# ML estimates for real and hypothetical materials (not first-principles results)

[ML-r²SCAN] orthorhombic cesium magnesium holmium sulfide (CsMgHoS3) in Cmcm: electronic permittivity by r2SCAN = 4.1
[ML-HSE06] monoclinic strontium copper magnesium oxide (Sr7Cu8MgO16) in Cm: electronic permittivity = 4.7
[ML-r²SCAN] tetragonal terbium indium sulfide (TbInS3) in I41/amd: electronic permittivity by r2SCAN = 6.0
[ML-r2SCAN and HSE06] tetragonal barium gadolinium zinc oxide (Ba5Gd8Zn4O21) in I4/m: electronic permittivity = 4.1
[ML-r²SCAN] cubic gallium palladium oxide (Ga2Pd2O7) in Fd-3m: electronic permittivity by r2SCAN = 8
[ML-r2SCAN and r2SCAN+rVV10] tetragonal rhodium gallium aluminum telluride (RhGa4AlTe8) in P-42m: electronic permittivity = 11
[ML-r2SCAN and r2SCAN+rVV10] orthorhombic Na2AgPS4 in Pmn21: electronic permittivity = 4.4
[ML-r2SCAN and r2SCAN+rVV10] triclinic GeSb2Se6 in P-1: electronic permittivity = 9
[ML-r²SCAN] hexagonal Be9O6N2 in P63/mmc: electronic permittivity by r2SCAN = 3.3
[ML-r²SCAN] KWAsO6 in P312: electronic permittivity by r2SCAN = 3.5
[ML-r²SCAN] orthorhombic barium orthoborate in Pnnm: electronic permittivity = 3.1
[ML-r2SCAN+U and HSE06] monoclinic barium manganese gallium fluoride (BaMnGaF7) in C2/c: electronic permittivity = 2.3
[ML-r2SCAN and r2SCAN+rVV10] monoclinic silver mercury indium telluride (AgHgInTe3) in Cm: electronic permittivity = 12
[ML-r2SCAN and HSE06] monoclinic LiYb(CO3)2 in C2/c: electronic permittivity = 2.9
[ML-r2SCAN0] orthorhombic thulium gallium oxide (Tm3GaO6) in Cmc21: electronic permittivity = 3.5
[ML-r²SCAN] monoclinic Cl2O5 in P21/c: electronic permittivity = 2.8